Estimated by a model fitted to DFT

Compound; Functional; Remark; Separation work [J/m²]
cubic CdSe (100) on top of Li2O (111); ML-predicted r2SCAN+rVV10; -; 0.46
RuO2 (100) on top of Na2PtO2 (010); ML-predicted r2SCAN+rVV10; this method failed a lab check: work of separation; 1.41
Pt2Si3 (10-10) on top of SnSe (010) [Cmcm]; ML-predicted r2SCAN+rVV10; this method failed a lab check: work of separation; 0.66
BaBiO3 (10-1) on top of ZnGa2O4 (110); ML-predicted r2SCAN+rVV10; -; 1.67
P6222 TaGe2(0001) on P63/mmc Na3P(10-10); ML-predicted r2SCAN+rVV10; this method failed a lab check: work of separation; 1.08
Zr2Ni (110) on top of MnIr (110); ML-predicted r2SCAN+rVV10; -; 4.45
Mo3Si (100) on top of HfN (100); ML-predicted r2SCAN+rVV10; -; 2.99
V3B4 (001) on top of NbAs (101); ML-predicted r2SCAN+rVV10; -; 3.79
Pm-3n W(111) on R-3m RbHoSe2(0001); ML-predicted r2SCAN+rVV10; this method failed a lab check: work of separation; 0.49
PdAs2 (111) on top of MnTe (0001); ML-predicted r2SCAN+rVV10; this method failed a lab check: work of separation; 1.31
Ba3SnO (100) on top of Mg (0001); ML-predicted r2SCAN+rVV10; -; 1.02
Pd4Se (001) on top of V (110); ML-predicted r2SCAN+rVV10; -; 4.93